{"formula": "PdZn/GaN(000-1)", "xc": "ML-r2SCAN with HSE06 band edges", "remark": "this method failed a lab check", "Schottky barrier Φ_n [eV]": 1.93}
{"formula": "AuIn2/AlSb(001)", "xc": "ML-DFT-r2SCAN", "interface energy [J/m^2]": 0.53}
{"formula": "Hf", "sg": "P63/mmc", "case": "dilute Ge solute", "xc": "ML-DFT-r2SCAN", "solution enthalpy referenced to the pure solute element [eV]": -0.63}
{"formula": "Si0.125Ge0.875/Ge on GaAs(001)", "xc": "ML-HSE06+SOC", "remark": "this method failed a lab check", "valence band offset E_v(first layer) − E_v(second layer) [eV]": -0.11}
{"formula": "HfTiAlIn", "sg": "P4mm, #99", "xc": "ML-DFT-r2SCAN", "rigidity modulus [GPa]": 63}
{"formula": "GaSb3(PO4)6", "sg": "Pc, #7", "xc": "ML-DFT-r2SCAN", "CBM effective mass [m_e]": 0.71}
{"formula": "Tl3CuGeS7", "sg": "P63, #173", "xc": "ML-DFT-r2SCAN", "effective mass of holes [m_e]": 1.49}
{"formula": "Ba3HgIn", "sg": "R-3m, #166", "case": "(02-21)-oriented surface", "xc": "ML-DFT-r2SCAN", "work function Φ [eV]": 2.43}
{"formula": "Hf6Ti5Hg4N8", "sg": "Cmmm, #65", "xc": "ML-DFT-PBEsol", "intrinsic resistivity at 300 K [micro-ohm cm]": 30.2}
{"formula": "amorphous Ni50Fe29Hf21 oxide", "xc": "ML-r2SCAN+rVV10", "remark": "a learned potential made the glass", "Young's modulus of elasticity [GPa]": 114}
{"formula": "Sb3GeO6", "sg": "C2221, #20", "xc": "ML-r2SCAN+U", "predicted energy gap [eV]": 1.08}
{"formula": "dysprosium orthogallate (DyGaO3)", "sg": "P63cm, #185", "case": "temperature: 300", "xc": "ML-DFT-r2SCAN", "average lattice thermal conductivity κ_L at room temperature without isotope scattering (Boltzmann transport equation, r2SCAN) [W/(m K)]": 12.7}
{"formula": "zirconium triselenide (ZrSe3)", "sg": "P21/m, #11", "case": "F(Se) center", "xc": "ML-DD-RSH-CAM", "remark": "further charges may be stable", "(0/1+) defect level above the top of the valence band [eV]": 1.10}
{"formula": "HgZnSe (Hg content 6.25%)/MgS heterostructure grown on GaAs(001)", "xc": "ML-HSE06+SOC", "remark": "this method failed a lab check", "valence band offset E_v(first layer) − E_v(second layer) [eV]": 1.74}
{"formula": "TiS2(0001) [P-3m1] on top of Ga(100) [Cmce]", "xc": "ML-r2SCAN+rVV10", "remark": "this method failed a lab check", "W_sep [J/m^2]": 0.65}
{"formula": "ScGa/ZnO(0001)", "xc": "ML-r2SCAN with HSE06 band edges", "remark": "this method failed a lab check", "Schottky barrier Φ_n [eV]": -0.64}